{"compound": "(In,Ra)Ox-inserted amorphous SiO₂/HfO₂ (inserted cations: 50% In, 50% Ra)", "method": "ML-DFT (r2SCAN)", "remark": "a learned potential made the glass; this method failed a lab check; the HfO2 is largely crystalline", "threshold shift [V]": -0.832}
{"compound": "amorphous SiO2/HfO2 with an oxide layer of 75% Pm and 25% Rb", "method": "ML-DFT (r2SCAN)", "remark": "a learned potential made the glass; this method failed a lab check; the HfO2 is largely crystalline", "threshold shift [V]": -0.931}